Machine-learning estimates, not calculations

## tetragonal TiSb2(110)/tetragonal SnO2(101)
ML-estimated r²SCAN+rVV10 results
remark: this method failed a lab check: work of separation
work of separation: 3.1 J/m²